Crystal, Symmetry, Case, Functional, Remark, Result
Zr5Si3Ge4Pd, C2/m, (20-1) surface, ML-RPBE, -, ΔE_OH* (RPBE) -0.7 eV
Ra2MgUO6, Fm-3m, at 300 K, ML-r2SCAN, -, k_L (no isotope scattering) 5 W/m·K
Au-Al-Bi compound Au5AlBi, P4/mmm, (001) slab, ML-r2SCAN, -, work function φ 4.3 eV
rhombohedral Bi(01-15)/cubic LiCl(100) interface, -, -, ML-r2SCAN+rVV10 with HSE06 band edges, this method failed a lab check, E_c − E_F at the interface 3.9 eV
(La0.6B0.4)2O3 glass, -, -, ML-r2SCAN+rVV10, a learned potential made the glass, elastic modulus (E) 74 GPa
1L Sb2Te3 contacted by TiC(100), -, -, ML-r2SCAN+rVV10 with HSE06 band edges, this method failed a lab check, E_c − E_F at the interface 0.0 eV
MgCoZn4, Pmma, -, ML-r2SCAN, -, Drude plasma energy ħΩ_p 3.7 eV
cubic MnSe(100)/tetragonal BiOCl(001), -, -, ML-r2SCAN+rVV10, this method failed a lab check, work of separation W_sep 0.4 J m⁻²